Values estimated by a neural network for possibly hypothetical materials (not first-principles results)

Ba4As2Te [#9] by ML-r²SCAN+rVV10 (remark: without LO-TO splitting) => maximum zone-center phonon frequency (no LO-TO splitting) 147 cm-1
FrFe3Co3Ni2F18 [P42nm] by ML-r²SCAN+U (remark: without LO-TO splitting) => maximum zone-center phonon frequency (no LO-TO splitting) 553 cm-1